Surrogate-model predictions

formula & system & functional & E$_{b}$ for E$_{F}$ = E$_{v}$ + E$_{g}$/2 (> 0 is attractive) [eV] \\
\hline
4H-silicon carbide & platinum substitutional on carbon paired with a beryllium substitutional on silicon (Pt$_\text{C}$–Be$_\text{Si}$) & ML-estimated hybrid DFT (HSE06) & 2.97 \\